Within ML-DFT (r2SCAN), Y6NbO12 (space group R-3, rhombohedral) is found to have a first-moment Debye temperature of 599 K.
KYS2 (space group R-3m) was studied in ML-r2SCAN+rVV10, where its first-moment Debye temperature equals 346 K.
Within ML-DFT (r2SCAN), Ba2SrUMo2O12 (space group P21/c) is found to have a first-moment Debye temperature of 636 K.
Pd2Sn3 (space group P-3m1, trigonal) was studied in ML-DFT (r2SCAN), where its first-moment Debye temperature equals 212 K.
Within ML-DFT (r2SCAN), CaPt2Sn (space group P63/mmc) is found to have a first-moment Debye temperature of 230 K.
Na2W3S4 (space group R-3) was studied in ML-r2SCAN+rVV10, where its first-moment Debye temperature equals 412 K.
Within ML-DFT (r2SCAN), TaCrGe (space group Pnma, orthorhombic) is found to have a first-moment Debye temperature of 358 K.
Na3Ag3Mo2O6F6 (space group R-3) was studied in ML-DFT (r2SCAN), where its first-moment Debye temperature equals 522 K.
Within ML-DFT (r2SCAN), Ti4Mo2Al3C3 (space group C2/c) is found to have a first-moment Debye temperature of 660 K.
Sb2MoO6 (space group Pca21, orthorhombic) was studied in ML-DFT (r2SCAN), where its first-moment Debye temperature equals 671 K.
Mn3Al20Co2Ni15 (space group Amm2, orthorhombic) was studied in ML-DFT (r2SCAN), where its first-moment Debye temperature equals 469 K.
CuSnAsS4 (space group Imma, orthorhombic) was studied in ML-DFT (r2SCAN), where its first-moment Debye temperature equals 362 K.
Within ML-DFT (r2SCAN), cobalt monosulfide (CoS) (space group P63/mmc, hexagonal) is found to have a first-moment Debye temperature of 421 K.
Within ML-r2SCAN+rVV10, Rb2CaI2Br2 (space group I4/mmm, tetragonal) is found to have a first-moment Debye temperature of 164 K.
Mg5Se4O (space group Immm, orthorhombic) was studied in ML-DFT (r2SCAN), where its first-moment Debye temperature equals 381 K.
Nd3GaMoPdS9 (space group P21, monoclinic) was studied in ML-DFT (r2SCAN), where its first-moment Debye temperature equals 387 K.